Be3MgTe4 [P-43m, no. 215] was studied in ML-DFT (r2SCAN), where its square of the maximum thickness-mode electromechanical coupling factor equals 0.22 %.